{"compound": "Co6NiGe", "space_group": "C2/m", "method": "ML-r²SCAN", "maximum ρλ over the transport axes [×10⁻¹⁶ Ω m²]": 10.7}
{"compound": "LaCu5Ga2", "space_group": "Immm", "method": "ML-r²SCAN", "maximum ρλ over the transport axes [×10⁻¹⁶ Ω m²]": 15.2}